Approximate values from a learned model for possibly hypothetical materials.

When MgSe2P2 (P-1) (temperature: 300) is calculated with ML-r2SCAN+rVV10, the average lattice thermal conductivity κL at 300 K without isotope scattering (Boltzmann transport equation, r2SCAN) is 4 W/(m·K). When Ba2F (I4/mmm) is calculated with ML-r2SCAN, the room-temperature resistivity is 52 micro-ohm cm. When CsCu3S2 (C2/m) is calculated with ML-r2SCAN, the high-frequency dielectric constant ε∞ (r2SCAN) is 7.0. When Y dissolved in Au at 700 K is calculated with ML-r2SCAN, the free energy of solute segregation to grain boundaries is -0.4 eV. When Rb8Co3Br4Cl4 (R3m) is calculated with ML-r2SCAN, the formation energy is -1.5 eV atom⁻¹. We ran ML-r2SCAN on CuMn4AlSe8 (F-43m) and found that its shear modulus is 23 GPa. We ran ML-r2SCAN on Ca3Ti2Mo2C3N4 (P6_3/m) and found that its bulk modulus is 150 GPa. We ran ML-r2SCAN+rVV10 and HSE06 on Ge5Te2Se2O (P2_1/c) and found that its static εr is 46. We ran an ML model of the study of adsorption in HSE06+D4 (starting from r2SCAN's structures) on the (11-2) surface of Co3ScSi5 (C2/c) and found that its S adsorption energy (HSE06+D4) is -2.0 eV. We ran ML-HSE06 on a learned potential's paths on potassium vacancy diffusion in K3NaBaW3O12 (Ia-3) (ion charge: 1, path: the easiest) and found that its activation barrier for hopping is 0.7 eV. When Sc3IrB7 (Cmcm) is calculated with ML-r2SCAN, the ωp is 2.5 eV. We ran ML-HSE06 on the (001) surface of Li4TiTe4 (I-42m) (from the bulk band edges) and found that its ionisation energy is 6.1 eV. When Pr2Co6Rh (P2/m) is calculated with ML-r2SCAN, the ωp is 2.8 eV. When F-43m GaP(110) on P63/mmc InGaO3(0001) is calculated with ML-r2SCAN+rVV10 with HSE06 band edges, the band offset VBM(film) − VBM(substrate) is 2.7 eV. We ran ML-r2SCAN on amorphous Fe61B29Sc10 (remark: a learned potential made the glass; the modulus is about 15% above a fully relaxed glass's) and found that its elastic modulus (E) is 168 GPa. When a-In2O3-GeO2-Ga2O3 (molar ratio 73.9:19.8:6.3) is calculated with ML-r2SCAN+rVV10 (remark: a learned potential made the glass), the elastic modulus (E) is 106 GPa. We ran ML-r2SCAN+rVV10 with HSE06 band edges on Cu3Au(111)/Ca-terminated orthorhombic perovskite-type calcium titanate (010) and found that its φBn is 1.3 eV. We ran ML-HSE06 + spin-orbit coupling on the interface of In0.75Al0.1875Ga0.0625As0.75Sb0.25 with Al0.625Ga0.375As0.1875Sb0.8125 on a (001) AlSb substrate (remark: this method failed a lab check) and found that its band offset CBM(second layer) − CBM(first layer) is 1.0 eV. We ran ML-r2SCAN on YRh on a silicon(110) substrate and found that its interface energy per unit area is -0.3 J/m^2. When Cr(HCO2)3 (R3m) is calculated with ML-r2SCAN (remark: without LO-TO splitting), the highest optical phonon frequency at Γ is 3172 cm-1. When Ba4Ca2Cd2In2O11 (Cm) is calculated with ML-r2SCAN (remark: without LO-TO splitting), the highest optical phonon frequency at Γ is 599 cm-1. We ran ML-r2SCAN on Pd6In5Sn (F-43m) and found that its ωp is 6.7 eV. We ran ML-r2SCAN+rVV10 on Li2NbVS4 (P-6m2) and found that its average lattice thermal conductivity κL at 300 K without isotope scattering (Boltzmann transport equation, r2SCAN) is 11 W/(m·K). When a (111) slab of Ir2ZrIn (Fm-3m) is calculated with ML-r2SCAN, the vacuum work function is 4.5 eV. When PrCuO2 (R-3m) is calculated with ML-r2SCAN, the electron band mass is 0.7 m_0. When amorphous Ca52Se48 oxide is calculated with ML-r2SCAN with HSE06's shift (remark: a learned potential made the glass; this method failed a lab check), the estimated optical band gap (Tauc) is 4.8 eV. When monolayer antimony telluride supported on titanium nitride (100) is calculated with ML-r2SCAN+rVV10, the unrelaxed work of separation W_sep is 0.7 J/m^2. When Fr2MgCd3PtS6 (Cmc21) is calculated with ML-r2SCAN, the static εr is 10. When a-Te76As15Sb9 is calculated with ML-HSE06 (remark: a learned potential made the glass), the estimated Eg (without band tails) is 1.1 eV. We ran ML-r2SCAN+U on Li4CoGeO6 (C2) and found that its shear modulus is 84 GPa. We ran ML-r2SCAN+rVV10 on I4_1md tantalum phosphide (001) grown on Pm-3m strontium titanate (110) (remark: this method failed a lab check) and found that its separation work is 2.6 J/m^2. When a (100) slab of indium titanate (C2/c) (from the bulk band edges) is calculated with ML-HSE06, the ionisation energy is 7.6 eV.